Machine-learning estimates, not calculations

[estimated HSE06] wurtzite aluminum nitride, Sc–Ag defect pair (Sc_Al–Ag_Al): binding energy Eb ((Ag_Al-Sc_Al)⁰ formed from Ag_Al⁰ + Sc_Al⁰, energy released on pairing) = 0.15 eV
[surrogate HSE06] 4H-silicon carbide, Cu–W defect pair (Cuᵢ–W_Si): binding energy Eb (neutral pair from neutral constituents, energy released on pairing) = 1.24 eV
[estimated HSE06] B4 zinc oxide, Ga–Fe defect pair (Ga_Zn–Fe_Zn): binding energy Eb ((Fe_Zn-Ga_Zn)⁺ formed from Fe_Zn⁰ + Ga_Zn⁺, energy released on pairing) = 0.02 eV
[surrogate HSE06] α-quartz SiO2 (space group P3221), As on Si's site next to Re on Si's site: binding energy Eb (neutral pair from neutral constituents, energy released on pairing) = 1.86 eV